Estimates, from a fitted model

Columns: ML-estimated highest phonon frequency ω_max [cm-1]; ML-estimated thermal conductivity [W/(m K)]
EuRu2Si2: 405, 17.6
potassium rhenium oxide (K3ReO5): 911, 1.44
barium manganese cobalt oxide (Ba0.19MnCo0.81O3): 669, 3.55
barium hexafluororhodate(IV) (R-3m): 608, 1.63
CuH4Pb2(ClS2)2: 2552, 0.81
KAlH2CO5: 3010, 1.88
Ho2SSi2: 407, 14.2
Rb2Ge5O13: 997, 2.91
samarium disulfide (Fm-3m): 356, 2.10
BaTiTeO6: 758, 3.29
Zr0.75Hf0.25Br3.1: 269, 0.90
K2Ga6Si3Te14 (P-3m1): 408, 0.94
CaGdAlIn2O7: 732, 2.58
K2NaGa0.98Ni0.02F6: 545, 2.65
SrHf2O5: 779, 3.32
MgPt3O6: 713, 9.7
tin iridium oxide (Sn0.45Ir0.55O2): 777, 26.3
gadolinium yttrium oxide (GdYO3): 619, 2.88
GdCO: 1524, 5.1
rubidium magnesium fluoride (RbMgF2): 376, 11.4
barium lithium gallium sulfide (Ba3Li2Ga2S7): 424, 1.34
Ga2Se0.12S2.88: 406, 2.18
Na2CeBr5: 199, 0.76
Cs2TeCl5.82Br0.18: 293, 0.459
Ge2H2O3: 2121, 2.15
H3BN2: 3780, 5.6
Al4Ge3: 347, 4.70
cesium bismuth oxide (Cs3BiO3): 543, 0.62
Ge5Tb8Mn4O21: 702, 1.86
calcium phosphide: 297, 3.87
AsBr3O: 770, 0.89
HoN5O14: 1766, 1.64